Machine-learning estimates, not calculations

* Pnma YCuS2(100) on P4/nmm SnO(001): ML-r2SCAN+rVV10 separation work 0.5 J/m2
* TiN(001) on top of N-terminated Ti$_{3}$AlN(001) (antiperovskite type): ML-r2SCAN+rVV10 (remark: this method has passed no lab check, and failed one on pairs that react) ideal work of separation (W$_{sep}$) 2.7 J/m2
* WO$_{3}$(001) with a Zr$_{3}$Si(100) overlayer: ML-r2SCAN+rVV10 (remark: this method failed a lab check: work of separation) separation work 4 J/m2
* Ar(100) with an AlInN$_{2}$(010) [wurtzite (10-10)] overlayer: ML-r2SCAN+rVV10 separation work 0.2 J/m2
* SnO$_{2}$(110) with a LaH$_{2}$(110) overlayer: ML-r2SCAN+rVV10 (remark: this method failed a lab check: work of separation) separation work 2.3 J/m2
* Mg(0001) on top of YB$_{2}$(10$\bar{1}$1) (aluminium diboride type): ML-r2SCAN+rVV10 (remark: this method has passed no lab check, and failed one on pairs that react) ideal work of separation (W$_{sep}$) 1.6 J/m2
* hexagonal C(0001) with a TiN(100) overlayer: ML-r2SCAN+rVV10 separation work 0.6 J/m2
* AlO$_{2}$H(100) with a TiO$_{2}$(101) (P4$_{2}$/mnm) overlayer: ML-r2SCAN+rVV10 separation work 2.1 J/m2
* MgAu(100) with a Mg(10$\bar{1}$0) overlayer: ML-r2SCAN+rVV10 separation work 2.2 J/m2
* tetragonal YSi$_{2}$(101) with a BiTi$_{8}$O$_{7}$(010) overlayer: ML-r2SCAN+rVV10 separation work 1.6 J/m2
* MgGeP$_{2}$(110) with a Mn$_{2}$Au(103) overlayer: ML-r2SCAN+rVV10 (remark: this method failed a lab check: work of separation) separation work 2 J/m2
* Ce(001) on top of HfO$_{2}$(110) (polar orthorhombic hafnia structure): ML-r2SCAN+rVV10 (remark: this method failed a lab check: a work of adhesion's change between two substrates) ideal work of separation (W$_{sep}$) 2 J/m2
* monoclinic Al$_{2}$O$_{3}$(100) with a PaAs(100) overlayer: ML-r2SCAN+rVV10 (remark: this method failed a lab check: work of separation) separation work 0.6 J/m2
* hexagonal GaN(11$\bar{2}$0) with a Zr$_{2}$Si(101) overlayer: ML-r2SCAN+rVV10 (remark: this method failed a lab check: work of separation) separation work 2.5 J/m2
* Pm-3n Nb3Au(111) on Cmcm HfSi2(010): ML-r2SCAN+rVV10 separation work 3.9 J/m2
* Cu$_{2}$O(110) with a hexagonal Co(0001) overlayer: ML-r2SCAN+rVV10 (remark: this method failed a lab check: work of separation) separation work 2.2 J/m2
* I4/mcm Mo5Si3(101) on P6/mmm ZrB2(0001): ML-r2SCAN+rVV10 separation work 4.6 J/m2
* VB$_{2}$(10$\bar{1}$2) with a CoGe$_{2}$(111) overlayer: ML-r2SCAN+rVV10 separation work 3.2 J/m2
* TaRuSb(110) with a Pd$_{16}$S$_{7}$(110) overlayer: ML-r2SCAN+rVV10 (remark: this method failed a lab check: work of separation) separation work 3.1 J/m2
* Imma Ca3GeO(110) on P63/mmc ScAl3C3(0001): ML-r2SCAN+rVV10 separation work 2 J/m2
* GaAs(100) with a CuAu(110) overlayer: ML-r2SCAN+rVV10 (remark: this method failed a lab check: work of separation) separation work 1.7 J/m2
* ZrIr$_{3}$(100) with a NiSb$_{2}$(010) overlayer: ML-r2SCAN+rVV10 separation work 3.1 J/m2
* SrP(10$\bar{1}$0) with a CuAl(001) overlayer: ML-r2SCAN+rVV10 (remark: this method failed a lab check: work of separation) separation work 1.7 J/m2
* K$_{2}$Pt(111) with a Ta$_{3}$AlC$_{2}$(0001) overlayer: ML-r2SCAN+rVV10 (remark: this method failed a lab check: work of separation) separation work 2 J/m2